Task: estimate the ML-r²SCAN result for hexagonal TiPdZn (space group P63/mmc, no. 194).
Answer: resistivity at 300 K 39 μΩ cm

Task: estimate the ML-r²SCAN result for hexagonal Zn35Ga15Ag28 (space group P6/mmm, no. 191).
Answer: resistivity at 300 K 19 μΩ cm

Task: estimate the ML-r²SCAN result for orthorhombic Co2Tb3Te6 (space group Cmmm, no. 65).
Answer: resistivity at 300 K 95 μΩ cm

Q: What does ML-r²SCAN give for tetragonal Zr6Nb4Ge15 (space group I-4m2, no. 119)?
A: The resistivity at 300 K is 59 μΩ cm.

Task: estimate the ML-r²SCAN result for tetragonal YCo2GeN (space group I4mm, no. 107).
Answer: resistivity at 300 K 29 μΩ cm

Task: estimate the ML-r²SCAN result for Sc4GaCSb (space group R32).
Answer: resistivity at 300 K 84 μΩ cm

Q: What does ML-r²SCAN give for orthorhombic V5Tc (space group Cmmm, no. 65)?
A: The resistivity at 300 K is 18 μΩ cm.

Task: estimate the ML-PBEsol result for tetragonal Zn2Ni6Pd (space group I4/mmm, no. 139).
Answer: resistivity at 300 K 6 μΩ cm

Task: estimate the ML-r²SCAN result for orthorhombic PrNiZn2 (space group Cmmm, no. 65).
Answer: resistivity at 300 K 31 μΩ cm

Q: What does ML-r²SCAN give for tetragonal MgCo6P4 (space group P-42c, no. 112)?
A: The resistivity at 300 K is 71 μΩ cm.

Q: What does ML-r²SCAN give for tetragonal Hf6CB2 (space group P42/mnm, no. 136)?
A: The resistivity at 300 K is 67 μΩ cm.

Task: estimate the ML-r²SCAN result for monoclinic Y2ScGa2B (space group C2/m, no. 12).
Answer: resistivity at 300 K 90 μΩ cm

Q: What does ML-r²SCAN give for tetragonal Sc4GeO5 (space group I4/m, no. 87)?
A: The resistivity at 300 K is 38 μΩ cm.

Q: What does ML-r²SCAN give for cubic CuP3 (space group Im-3, no. 204)?
A: The resistivity at 300 K is 57 μΩ cm.

Q: What does ML-r²SCAN give for tetragonal PrRu2Si2 (space group I4/mmm, no. 139)?
A: The resistivity at 300 K is 15 μΩ cm.

Task: estimate the ML-r²SCAN result for cubic Ga4BiAs3 (space group P-43m, no. 215).
Answer: resistivity at 300 K 37 μΩ cm

Q: What does ML-r²SCAN give for tetragonal MgPd3 (space group I4/mmm, no. 139)?
A: The resistivity at 300 K is 20 μΩ cm.

Q: What does ML-r²SCAN give for tetragonal SrAg2Au (space group P4/mmm, no. 123)?
A: The resistivity at 300 K is 12 μΩ cm.

Task: estimate the ML-r²SCAN result for monoclinic Zr4NbC5 (space group C2/m, no. 12).
Answer: resistivity at 300 K 23 μΩ cm

Q: What does ML-r²SCAN give for tetragonal Mn4CoIr (space group P4/mmm, no. 123)?
A: The resistivity at 300 K is 26 μΩ cm.

Q: What does ML-r²SCAN give for orthorhombic Y2OsB6 (space group Pbam, no. 55)?
A: The resistivity at 300 K is 45 μΩ cm.

Q: What does ML-r²SCAN give for Tm4Co3SiGe3Ir (space group I-43m)?
A: The resistivity at 300 K is 102 μΩ cm.

Q: What does ML-r²SCAN give for Tb2ScSn2Pd7 (space group P42/mcm)?
A: The resistivity at 300 K is 27 μΩ cm.

Task: estimate the ML-PBEsol result for CaCu4Sn (space group F-43m).
Answer: resistivity at 300 K 20 μΩ cm

Q: What does ML-r²SCAN give for orthorhombic VPd5Si (space group Cmmm, no. 65)?
A: The resistivity at 300 K is 33 μΩ cm.

Q: What does ML-PBEsol + SOC give for orthorhombic Rb3Cu5Se5 (space group Pcca, no. 54)?
A: The resistivity at 300 K is 81 μΩ cm.

Q: What does ML-r²SCAN give for monoclinic TiPd8Sn2 (space group C2/m, no. 12)?
A: The resistivity at 300 K is 31 μΩ cm.

Task: estimate the ML-r²SCAN result for triclinic W9As (space group P-1, no. 2).
Answer: resistivity at 300 K 36 μΩ cm

Q: What does ML-r²SCAN give for orthorhombic Ba2LiAl3Ga7Si7 (space group Pmmm, no. 47)?
A: The resistivity at 300 K is 36 μΩ cm.

Q: What does ML-r²SCAN give for cubic Sr3Hf4O12 (space group Im-3m, no. 229)?
A: The resistivity at 300 K is 57 μΩ cm.

Task: estimate the ML-PBEsol result for hexagonal GdHg (space group P63, no. 173).
Answer: resistivity at 300 K 64 μΩ cm

Q: What does ML-PBEsol give for Ce3Np6As6Se2S (space group Pm)?
A: The resistivity at 300 K is 64 μΩ cm.